Machine-learning estimates for real and hypothetical materials.

cadmium orthovanadate (I41/a) by ML-r2SCAN => refractive index anisotropy (Δn) 0.020
Hf5O9S (Pc) by ML-r²SCAN and PBEsol+U => refractive index anisotropy (Δn) 0.045
gadolinium copper oxide (C2/m) by ML-r²SCAN and HSE06 => refractive index anisotropy (Δn) 0.247
Nb2PaO7F (Cmmm) by ML-HSE06 => refractive index anisotropy (Δn) 0.313
Cu4S9P2 (P-1) by ML-r²SCAN and HSE06 => refractive index anisotropy (Δn) 0.159
GaSr3Cs3As4 (P63mc) by ML-r²SCAN and r²SCAN+rVV10 => refractive index anisotropy (Δn) 0.074
NbSr2N3 (C2/c) by ML-r2SCAN => refractive index anisotropy (Δn) 0.104
MgGa4TiN6 (Cm) by ML-r²SCAN, of the electrons alone, at long wavelengths => refractive index anisotropy (Δn) 0.049
NiZnSrO3 (Pmmn) by ML-HSE06 => refractive index anisotropy (Δn) 0.097
Lu2CdO4 (Fd-3m) by ML-r2SCAN => refractive index anisotropy (Δn) 0.000
RbErHgTe3 (Cmcm) by ML-r²SCAN and r²SCAN+rVV10 => refractive index anisotropy (Δn) 0.476
Pb3Ca3Se2S4 (P-1) by ML-r²SCAN and r²SCAN+rVV10 => refractive index anisotropy (Δn) 0.194
monocalcium gallate (Imma) by ML-HSE06 => refractive index anisotropy (Δn) 0.026
CaGa2F8 (I422) by ML-r2SCAN => refractive index anisotropy (Δn) 0.008
CoZr11O24 (Pmm2) by ML-r²SCAN+U and HSE06 => refractive index anisotropy (Δn) 0.156
HfCuCsS3 (Cmcm) by ML-HSE06 => refractive index anisotropy (Δn) 0.619
CuSrF4 (I4/mcm) by ML-HSE06 => refractive index anisotropy (Δn) 0.020
orthorhombic nickel orthoarsenate by ML-HSE06 => refractive index anisotropy (Δn) 0.026
DyMoO4Br (P-1) by ML-r2SCAN => refractive index anisotropy (Δn) 0.124
TaHf2O5N (P21/c) by ML-HSE06, of the electrons alone, at long wavelengths => refractive index anisotropy (Δn) 0.111
I2Br3Cl5 (Cmcm) by ML-HSE06 => refractive index anisotropy (Δn) 0.761
Bi12CoO20 (I222) by ML-r²SCAN+U and HSE06 => refractive index anisotropy (Δn) 0.027
CaSb2F12 (C2) by ML-r²SCAN and r²SCAN+rVV10 => refractive index anisotropy (Δn) 0.006
MnAc4OSe6 (P63mc) by ML-r²SCAN and HSE06 => refractive index anisotropy (Δn) 0.028